Estimates, from a fitted model

For each compound: ML-estimated lattice constant a [Å]; ML-estimated hardness H [gigapascals]; ML-estimated bulk modulus [GPa]
cubic Ru2S3 (P4132), 6.4, 10.7, 174
rhombohedral As1.43Sb2.57 (R-3m), 4.19, 1.02, 43.4
hexagonal Co12Yb2Sb7 (P-6), 8.8, 6.6, 131
tetragonal Fe2B0.92O0.08 (I4/mcm), 5.93, 12.7, 219
rhombohedral Pd4Hf3 (R-3), 10.3, 5.6, 157
Sr3LaTa2O9 (P63/mmc), 6.17, 7.1, 119
tetragonal Fe2Be (I4/mmm), 3.75, 6.9, 159
hexagonal GeRh3 (P63/mmc), 4.74, 5.1, 239
trigonal LaGeBS5 (P31), 9.3, 3.81, 52
tetragonal Cd2GeSiAs4 (I-4), 5.86, 5.5, 71
tetragonal Cu2TaNdBa2O8 (P4/mmm), 4.04, 7.3, 117
hexagonal RuBi2Gd6 (P-62m), 8.8, 2.30, 54
cubic CrYb2H6 (Fm-3m), 6.07, 4.45, 62
rhombohedral Fe2H6Se3O12 (R3c), 8.6, 2.75, 39.7
LuInCu (P-62m), 7.4, 4.09, 87
tetragonal CaFe2As1.93P0.07 (I4/mmm), 3.89, 3.52, 64